{"formula": "RbCuScS3", "sg": "Cmcm", "xc": "ML-r2SCAN+rVV10", "formation energy [eV/atom]": -1.42}
{"formula": "tetragonal Co3Pt3Sn2", "sg": "P4/mmm", "xc": "ML-r²SCAN", "formation energy [eV/atom]": -0.15}
{"formula": "orthorhombic Cu2SiS3", "sg": "Imm2", "xc": "ML-r2SCAN+rVV10", "formation energy [eV/atom]": -0.54}
{"formula": "UHg2Ru2O10", "sg": "P1", "xc": "ML-r2SCAN+rVV10", "formation energy [eV/atom]": -1.43}
{"formula": "CsCuFe(NbO4)2", "sg": "P21/c", "xc": "ML-r2SCAN+U", "formation energy [eV/atom]": -2.32}
{"formula": "monoclinic Ca4VGe3Mo2Rh", "sg": "P2_1/m", "xc": "ML-r²SCAN", "formation energy [eV/atom]": -0.46}
{"formula": "GeSiGa2As4O13", "sg": "P1", "xc": "ML-r2SCAN0", "formation energy [eV/atom]": -1.83}
{"formula": "cubic Sc2Ti11Pd4Au5", "sg": "P-43m", "xc": "ML-r²SCAN", "formation energy [eV/atom]": -0.47}